* sodium hexachlorotantalate (space group F-43m, no. 216): ML-r²SCAN r2SCAN gap without the coupling 3.04 eV
* Zn3SeS2 (010) surface (space group Fdd2, no. 43): ML-r2SCAN+rVV10 predicted gap at face 2.37 eV
* Ti(10-11)/CdGeAs2(110): ML-r2SCAN+rVV10 with HSE06 band edges (remark: this method failed a lab check) hole barrier 0.53 eV
* Pb7Ti4Sn3O21 (space group R3, no. 146): ML-HSE predicted least direct gap 3.63 eV
* Zr4TaZn3 (space group P4/mmm, no. 123): ML-r²SCAN reflectance (550 nm) 52.1 %
* NbCu2Al (space group Fm-3m, no. 225): ML-r²SCAN density 7.42 g/cm³
* SrCa2P3Ru3F3 (space group P4/nmm, no. 129): ML-r²SCAN volume 16.2 Å³/atom
* C12H11BrN2O2S (space group P-1, no. 2), Cl-on-O substitution (Cl_{O}), at the defect's most favorable μ limit: ML-r2SCAN with HSE06 band edges (remark: further charges may be stable) formation energy with Fermi level at valence band top (charge 0) 1.83 eV
* PbAg2SnSeS3 (space group P1, no. 1): ML-r2SCAN+rVV10 and r2SCAN largest thickness coupling k2 12.74 %
* KTaPSeN2 (space group P21/m, no. 11): ML-r2SCAN+rVV10 hole density of states mass 3.61 m_e
* Sc2SiTe4 (space group Cmcm, no. 63): ML-r2SCAN+rVV10 highest plasma frequency 0.99 eV
* Ru2Si/Ge(111) interface: ML-r2SCAN with HSE06 band edges (remark: this method failed a lab check) hole barrier 0.00 eV
* BaSrCd2Se4 (100) surface (space group P2/m, no. 10), from the bulk band edges: ML-r2SCAN+rVV10 electron affinity 3.49 eV
* Cs2CrF8 (space group C2/m, no. 12): ML-r2SCAN shifted to the HSE06 gap birefringence at 589 nm 0.189
* Ca3Si7IrPd (space group Cmmm, no. 65): ML-r²SCAN wavelength (dip in reflectance) 456 nm
* Al2FeTePdW (space group I-43m, no. 217): ML-r2SCAN+rVV10 magnetisation 0.001 T
* Be2SnSiAs4 (space group I-4), B on Si's site: ML-r2SCAN, against HSE06's band edges defect's deepest level, from the nearer band edge 0.150 eV
* Mg4Al9Zn3Ga2Ir8 (space group Cmce): ML-r²SCAN reflectance (550 nm) 51.5 %
* CaPt10In (space group Pmmm, no. 47): ML-r²SCAN interband ε2 (1 eV) 49.2
* LaNbNi2Sb2 (space group P1): ML-r²SCAN formation energy with spin-orbit coupling -0.63 eV/atom
* Na2U2TiO8Cl2 (space group I41/amd, no. 141): ML-r2SCAN + SOC r2SCAN gap with the coupling 2.21 eV
* BaTb2MgO5 (space group Pnma), at 300 K: ML-r²SCAN median lifetime (heat carriers) 13.7 ps
* Cd5(FeO3)3Cl (space group Cm, no. 8): ML-r²SCAN largest thickness coupling k2 4.86 %
* CuCoCl3 (space group P-1): ML-r2SCAN+U largest atomic moment 2.60 μB